{"compound": "bromine in aluminum at 800 K", "method": "ML-DFT-r2SCAN", "free energy of segregation to grain boundaries [eV]": -1.60}
{"compound": "magnesium in iridium at 600 K", "method": "ML-DFT-r2SCAN", "free energy of segregation to grain boundaries [eV]": -0.41}
{"compound": "Tl in Cu at 450 K", "method": "ML-DFT-r2SCAN", "free energy of segregation to grain boundaries [eV]": -0.76}
{"compound": "Cr dissolved in Co (hcp) at 450 K", "method": "ML-DFT-r2SCAN", "free energy of segregation to grain boundaries [eV]": -0.19}